Machine-learning estimates for materials that may not exist.

crystal, symmetry, method, remark, result
C10H7Cl3N2O, "P-1, triclinic", ML-r2SCAN+rVV10, -, hole mass 7.0 m_e
(ZrO2)0.605(La2O3)0.163(TiO2)0.163(HfO2)0.07 glass, -, ML-r2SCAN+rVV10, a learned potential made the glass, density 5.78 g/cm³